Estimates, from a fitted model

# ML-estimated bulk modulus [GPa]; ML-estimated thermal expansion coefficient [×10⁻⁶ K⁻¹]; ML-estimated Debye characteristic temperature [kelvins]
NaTe, 17.5 33.6 170
Mn0.34Sb0.66O2, 126 7.4 424
orthorhombic Mg3S8V2 (space group Cmce, no. 64), 46.7 13.7 339
NaCuS2, 34.7 24.1 276
cubic Tl1.9Cd0.1Mn2O7 (space group Fd-3m, no. 227), 205 8.3 384
Dy2Tc2S7, 92 11.0 320
MnSi(OH)6, 57 16.6 505
CdBi2Se4, 45.5 14.0 171
CaCu3Zr4O12, 190 8.6 570
SrBiO2F, 57 15.8 252
TmP0.4V0.6O4, 147 5.1 439
H2IrO3, 114 12.1 377
tetragonal SrRhGe3 (space group I4mm, no. 107), 82 14.6 271
Cs0.25K0.75Si2GeO6, 58 9.4 466
orthorhombic CaIn2Ni (space group Cmcm, no. 63), 62 17.8 257
Ge0.99Ga0.01Te, 36.5 15.0 216